Calculated results with some random noise added

When Sb migration by the vacancy mechanism in SiC (space group F-43m) (3C, on Si's site, paired with a vacancy of Si, charge 0, unpaired electrons: 1) is calculated with approximate HSE06, the activation energy for migration (in all three dimensions) is 4.65 eV.